Estimated by a model fitted to DFT

Pm-3m RuAl(100) on Pm-3m VRh3(110) was studied in ML-predicted r2SCAN+rVV10, where its work of interfacial separation equals 5.53 J/m².
Within ML-predicted r2SCAN+rVV10, P63/mmc Ru(0001) on P-3m1 SnS2(0001) (remark: this method failed a lab check: work of separation) is found to have a work of interfacial separation of 2.32 J/m².
the orthorhombic Pt2Ge3(100)/trigonal BiPO4(10-10) interface was studied in ML-predicted r2SCAN+rVV10 (remark: this method failed a lab check: work of separation), where its work of interfacial separation equals 1.06 J/m².
Within ML-predicted r2SCAN+rVV10, P-43m Cu3NbS4(100) on R-3c CaCO3(10-14) is found to have a work of interfacial separation of 0.64 J/m².
Im-3m Mo(100) on R-3m Sr2NI(11-20) was studied in ML-predicted r2SCAN+rVV10 (remark: this method failed a lab check: work of separation), where its work of interfacial separation equals 1.51 J/m².
the cubic TiC(100)/tetragonal MnGa(001) interface was studied in ML-predicted r2SCAN+rVV10, where its work of interfacial separation equals 3.14 J/m².
Within ML-predicted r2SCAN+rVV10, R-3m RbYS2(10-11) on P63mc AlN(10-10) is found to have a work of interfacial separation of 0.56 J/m².
Within ML-predicted r2SCAN+rVV10, Fm-3m Pt(110) on Pnna SnWO4(010) (remark: this method failed a lab check: work of separation) is found to have a work of interfacial separation of 1.38 J/m².
Within ML-predicted r2SCAN+rVV10, the orthorhombic Si2N2O(110)/orthorhombic YAlO3(100) interface is found to have a work of interfacial separation of 1.92 J/m².
Pm-3m Ti3AlC(100) on P4/nmm BaHfN2(001) was studied in ML-predicted r2SCAN+rVV10 (remark: this method failed a lab check: work of separation), where its work of interfacial separation equals 1.8 J/m².
Within ML-predicted r2SCAN+rVV10, Fm-3m CeO2(111) on I-42m Ag2BaGeS4(100) is found to have a work of interfacial separation of 0.59 J/m².
the tetragonal In(110)/tetragonal PrOCl(001) interface was studied in ML-predicted r2SCAN+rVV10 (remark: this method failed a lab check: work of separation), where its work of interfacial separation equals 0.24 J/m².
Within ML-predicted r2SCAN+rVV10, the cubic LaPd3(111)/cubic LaNi2(111) interface is found to have a work of interfacial separation of 2.31 J/m².
Within ML-predicted r2SCAN+rVV10, P-3m1 TiSe2(0001) on I41/amd Sn(100) is found to have a work of interfacial separation of 0.54 J/m².
Within ML-predicted r2SCAN+rVV10, the cubic TiPtGe(110)/cubic Na2Se(110) interface is found to have a work of interfacial separation of 1.17 J/m².
Within ML-predicted r2SCAN+rVV10, F-43m GaSb(110) on P-3m1 Ag2BaS2(10-11) is found to have a work of interfacial separation of 0.36 J/m².
Within ML-predicted r2SCAN+rVV10, R3m NiS(11-20) on Fddd TiGe2(111) is found to have a work of interfacial separation of 1.52 J/m².
the TaN(10-11) (P-62m)/cubic ZnS(100) interface was studied in ML-predicted r2SCAN+rVV10 (remark: this method failed a lab check: work of separation), where its work of interfacial separation equals 1.27 J/m².
Within ML-predicted r2SCAN+rVV10, the hexagonal ScB2(11-20)/hexagonal Mg(0001) interface is found to have a work of interfacial separation of 2.29 J/m².
Within ML-predicted r2SCAN+rVV10, the hexagonal Tc(0001)/cubic TbZn(111) interface is found to have a work of interfacial separation of 3.6 J/m².
Within ML-predicted r2SCAN+rVV10, RuAl(110) on Mo2N(100) (anti-anatase structure) (remark: this method has passed no lab check, and failed one on pairs that react) is found to have a work of separation (WoS) of 3.83 J/m².
the orthorhombic Cu2GeTe3(121)/cubic ScNiBi(110) interface was studied in ML-predicted r2SCAN+rVV10 (remark: this method failed a lab check: work of separation), where its work of interfacial separation equals 1.54 J/m².
P63mc PbI2(0001) on P63/m Sr3GaN3(0001) was studied in ML-predicted r2SCAN+rVV10, where its work of interfacial separation equals 0.41 J/m².
Pca21 ZrO2(100) on Pnma TlAgTe(100) was studied in ML-predicted r2SCAN+rVV10, where its work of interfacial separation equals 0.48 J/m².
the orthorhombic Ag2SeO4(011)/cubic SrF2(110) interface was studied in ML-predicted r2SCAN+rVV10, where its work of interfacial separation equals 0.8 J/m².
Within ML-predicted r2SCAN+rVV10, the tetragonal Cu2HgGeS4(001)/cubic Cu3TaSe4(110) interface is found to have a work of interfacial separation of 0.55 J/m².
the hexagonal CoSn(0001)/orthorhombic ZrSi2(010) interface was studied in ML-predicted r2SCAN+rVV10, where its work of interfacial separation equals 4.28 J/m².
Within ML-predicted r2SCAN+rVV10, P42/mnm Ti2N(110) on I41/a ZrGeO4(112) (remark: this method failed a lab check: work of separation) is found to have a work of interfacial separation of 3.63 J/m².
Within ML-predicted r2SCAN+rVV10, NiAl(110) on B-ended NbB2(0001) (aluminium diboride structure) (remark: this method has passed no lab check, and failed one on pairs that react) is found to have a work of separation (WoS) of 3.33 J/m².
Fm-3m Co(100) on Fd-3m ZnGa2O4(110) was studied in ML-predicted r2SCAN+rVV10 (remark: this method failed a lab check: work of separation), where its work of interfacial separation equals 1.41 J/m².
Within ML-predicted r2SCAN+rVV10, the orthorhombic ScSi(010)/cubic ZnS(100) interface (remark: this method failed a lab check: work of separation) is found to have a work of interfacial separation of 1.66 J/m².
P4/mmm Sr2Nb5O9(001) on I4/mmm La2BiO2(101) was studied in ML-predicted r2SCAN+rVV10, where its work of interfacial separation equals 1.1 J/m².